Estimated by a model fitted to DFT

At the estimated DFT-HSE06 level, the Mo–vacancy pair moving on the B sublattice in zinc-blende boron arsenide in F$\bar{4}$3m, no. 216 (q = +1) shows a migration barrier of 3.98 eV.
According to surrogate DFT-r2SCAN, the Ag–vacancy pair moving on the Al sublattice in corundum alumina in R$\bar{3}$c, no. 167 (q = -5) has a migration barrier of 2.31 eV.
According to surrogate DFT-HSE06, the Br–vacancy pair moving on the O sublattice in polar orthorhombic hafnium oxide in Pca2$_{1}$, no. 29 (q = +1) has a migration barrier of 3.04 eV.
At the ML-predicted DFT-r2SCAN level, Zn diffusing interstitially in zircon-type ZrSiO$_{4}$ in I4$_{1}$/amd, no. 141 (q = 0) shows a migration barrier of 0.33 eV.